Estimates for ideal, clean interfaces

Task: estimate the ML-estimated r2SCAN+rVV10 result for an orthorhombic CaTi2O4 (001)/cubic BeSe (110) junction (remark: this method failed a lab check: work of separation).
Answer: separation work 0.9 J m-2

Q: What does ML-estimated r2SCAN+rVV10 give for a trigonal Sc2C (0001)/tetragonal SrS2 (112) junction (remark: this method failed a lab check: work of separation)?
A: The separation work is 3.4 J m-2.

Task: estimate the ML-estimated r2SCAN+rVV10 result for Os(0001) on YSi(010) (CrB structure) (remark: this method has passed no lab check, and failed one on pairs that react).
Answer: ideal work of separation (W_sep) 3 J m-2

Q: What does ML-estimated r2SCAN+rVV10 give for Fd-3m PrMg2(100) on P63/mmc Ru(10-10)?
A: The separation work is 3.8 J m-2.

Q: What does ML-estimated r2SCAN+rVV10 give for a L12 ScRh3 (100)/D03 LaMg3 (100) junction?
A: The separation work is 3.7 J m-2.

Task: estimate the ML-estimated r2SCAN+rVV10 result for Pnma CaTiO3(010) on Pbca PdS2(001).
Answer: separation work 0.7 J m-2

Q: What does ML-estimated r2SCAN+rVV10 give for a fcc Cu (111)/rock-salt MgO (100) junction (remark: this method failed a lab check: work of separation)?
A: The separation work is 0.8 J m-2.

Q: What does ML-estimated r2SCAN+rVV10 give for a trigonal Ta2C (10-10)/cubic Xe (100) junction (remark: this method failed a lab check: work of separation)?
A: The separation work is 0.3 J m-2.

Q: What does ML-estimated r2SCAN+rVV10 give for a monoclinic TaTe2 (20-1)/tetragonal NbPd3 (112) junction?
A: The separation work is 1.5 J m-2.

Task: estimate the ML-estimated r2SCAN+rVV10 result for Fd-3m Fe3O4(100) on Pnma ThS2(100) (remark: this method failed a lab check: work of separation).
Answer: separation work 1.1 J m-2

Q: What does ML-estimated r2SCAN+rVV10 give for an A15 Nb3Te (110)/cubic LiZn (110) junction?
A: The separation work is 3 J m-2.

Q: What does ML-estimated r2SCAN+rVV10 give for I41/a CaMoO4(112) on I41/a CaZnF4(112)?
A: The separation work is 1.1 J m-2.

Q: What does ML-estimated r2SCAN+rVV10 give for a palmierite-type Ba3P2O8 (0001)/cubic Na2Se (111) junction?
A: The separation work is 0.4 J m-2.

Task: estimate the ML-estimated r2SCAN+rVV10 result for a CsCl-type TmTl (100)/monoclinic Ni3Sn4 (20-1) junction.
Answer: separation work 3 J m-2

Q: What does ML-estimated r2SCAN+rVV10 give for I4/m Ta4N5(001) on P42/ncm AuI(001) (remark: this method failed a lab check: work of separation)?
A: The separation work is 0.7 J m-2.

Task: estimate the ML-estimated r2SCAN+rVV10 result for R-3m NaYS2(0001) on R-3m RbLuSe2(0001).
Answer: separation work 1.1 J m-2

Q: What does ML-estimated r2SCAN+rVV10 give for a hexagonal YGa2 (0001)/bcc Li (111) junction?
A: The separation work is 1.9 J m-2.

Task: estimate the ML-estimated r2SCAN+rVV10 result for Fm-3m NiSi2(111) on Fm-3m ZrN(100).
Answer: separation work 2.2 J m-2

Q: What does ML-estimated r2SCAN+rVV10 give for a cubic BeS (110)/rhombohedral MgTiO3 (0001) junction?
A: The separation work is 0.4 J m-2.

Task: estimate the ML-estimated r2SCAN+rVV10 result for a hexagonal MoS2 (0001)/α-AlAsO4 (0001) junction.
Answer: separation work 0.3 J m-2

Q: What does ML-estimated r2SCAN+rVV10 give for Fm-3m Li2O(111) on Pnma SrIn2O4(100)?
A: The separation work is 1.6 J m-2.

Task: estimate the ML-estimated r2SCAN+rVV10 result for a hcp Er (10-10)/rhombohedral Ba2NF (01-12) junction (remark: this method failed a lab check: work of separation).
Answer: separation work 1.1 J m-2

Task: estimate the ML-estimated r2SCAN+rVV10 result for a monoclinic AlNbO4 (001)/tetragonal Sr2TiO4 (001) junction.
Answer: separation work 1 J m-2

Q: What does ML-estimated r2SCAN+rVV10 give for a tetragonal FeNi (001)/cubic NaCl (110) junction (remark: this method failed a lab check: work of separation)?
A: The separation work is 0.5 J m-2.